Surrogate-model predictions

- ZB GaAs, F at a site normally held by As next to a vacant Ga site: ML-estimated HSE06 (remark: shallow levels aren't counted) transition level below conduction band (+1/0) 1.24 eV
- α-quartz SiO2, Cd occupying one Si site in the first coordination shell of the Mg-on-Si substitution: estimated HSE06 (remark: shallow levels aren't counted) transition level above valence band (-1/-2) 3.59 eV
- monoclinic HfO2, Ca_Hf-N_i complex: ML-estimated HSE06 (remark: shallow levels aren't counted) thermodynamic +1/0 level above the valence band 1.61 eV
- β-Si3N4, In atom occupying a Si site beside Ga replacing a Si atom: ML-predicted HSE06 energy lowering upon pairing, Ga_Si(-1) + In_Si(-1) → Ga_Si–In_Si(-2) -0.73 eV
- hafnon, HfSiO4, S_O-Ti_Hf complex: ML-estimated HSE06 pair binding energy at total charge +2 0.86 eV
- crystalline InGaZnO4, with Ga and Zn ordered in rows, interstitial F beside substitutional Sc on the Ga sublattice: ML-estimated HSE06 equilibrium binding energy at the valence band's top 0.41 eV
- SiC, Bi on the Si site paired with a Si vacancy in charge state +1, 3C: surrogate r2SCAN migration barrier 6.05 eV
- monoclinic ZrO2 (P21/c), one S atom in place of a host O atom immediately neighbouring a vacancy on the Zr sublattice: ML-estimated HSE06 energy lowering upon pairing, S_O(+2) + v_Zr(0) → S_O–v_Zr(+2) 6.29 eV
- quartz-type GeO2, S_O-N_i pair: estimated HSE06 binding energy (positive if they attract) (S_O(+1) + N_i(+1) → S_O–N_i(+2)) 1.17 eV
- sinoite (Si2N2O), first-neighbour pair formed by a single F interstitial and the Co interstitial: ML-estimated HSE06 association energy for Co_i(+1) + F_i(-1) → Co_i–F_i(0) 1.51 eV
- alpha-Al2O3, Na-on-Al substitution adjacent to substitutional Ca on the Al site: ML-estimated HSE06 charge-conserving binding energy for Ca_Al(-1) + Na_Al(-2) → Ca_Al–Na_Al(-3) -0.74 eV
- alpha-GaN, O on the N sublattice with substitutional Y on the Ga site as its nearest neighbour: ML-predicted HSE06 binding energy (positive if they attract) (O_N(+1) + Y_Ga(0) → O_N–Y_Ga(+1)) 0.45 eV
- zinc-blende GaSb, Ge_Ga substitution paired with Mg replacing a Ga atom: surrogate HSE06 binding energy (positive if they attract) (Ge_Ga(+1) + Mg_Ga(-1) → Ge_Ga–Mg_Ga(0)) 0.23 eV
- BeO (P63mc), Te interstitial with charge 0, wurtzite: ML-estimated HSE06 diffusion barrier 1.63 eV
- rutile SnO2, Hf on Sn's site next to interstitial C: estimated HSE06 pair binding energy at total charge +2 0.47 eV
- diamond cubic Si, Ge on Si's site next to a vacancy of Si: ML-HSE06 binding energy (positive if they attract) (Ge_Si(0) + v_Si(-1) → Ge_Si–v_Si(-1)) 0.44 eV
- bulk hexagonal BN, Mg substituting for B beside Ag on the B site: ML-predicted HSE06 (remark: shallow levels aren't counted) 0/-1 charge-state transition energy above the VBM 2.01 eV
- zinc-blende InP, As atom occupying an In site next to O replacing a P atom: estimated HSE06 (remark: shallow levels aren't counted) transition level above valence band (+1/0) 1.19 eV
- germanium, Ni atom at an interstitial site beside B substituting for Ge: ML-estimated HSE06 binding energy of the pair in charge state -1 0.18 eV
- monoclinic Ga2O3, Zn on Ga's site next to interstitial Cr: surrogate HSE06 (remark: shallow levels aren't counted) charge transition level (+3/+2) below the conduction band minimum 3.89 eV
- bixbyite In2O3, C_In-V_In complex: ML-HSE06 (remark: shallow levels aren't counted) thermodynamic +1/0 level above the valence band 1.83 eV
- wurtzite ZnO, Ti(i)(+3): ML-r2SCAN diffusion barrier 1.19 eV
- zinc-blende SiGe (F-43m), C_i-Mn_i complex, an ordered alloy: ML-HSE06 charge-neutral pair binding energy 1.88 eV
- YF3 (Pnma), Au on interstitial sites in charge state +3, orthorhombic: surrogate r2SCAN rate-limiting migration barrier 1.98 eV
- rhombohedral LaAlO3, Ga_La substitution beside a Be_Al substitution: ML-HSE06 binding energy (positive if they attract) (Be_Al(-1) + Ga_La(-2) → Be_Al–Ga_La(-3)) -0.06 eV
- wurtzite AlN, Si at a site normally held by N directly beside the Ge-on-Al substitution: surrogate HSE06 (remark: shallow levels aren't counted) position of the +4/+2 level above the VBM 0.59 eV
- hexagonal La2O3 (P-3m1), Mn on the La site beside a C_La substitution: surrogate HSE06 binding energy of the +5 complex 0.14 eV
- diamond (C), nearest-neighbor pair of a potassium interstitial and substitutional nitrogen on the carbon sublattice: ML-estimated HSE06 (remark: shallow levels aren't counted) +1/0 thermodynamic level (from VBM) 2.76 eV
- HfZrO4 (Pc), Al on Zr's site next to Sr on Hf's site, an ordered alloy: estimated HSE06 (remark: shallow levels aren't counted) thermodynamic +1/0 level above the valence band 0.73 eV
- anatase TiO2, missing titanium atom beside sodium at a titanium site: surrogate HSE06 (remark: shallow levels aren't counted) energy of the -3/-7 transition below the conduction band bottom 1.47 eV
- cubic CdTe, one H atom in an interstitial position paired with the Mg-on-Cd substitution at nearest-neighbour distance: surrogate HSE06 binding energy of the pair in charge state +1 0.17 eV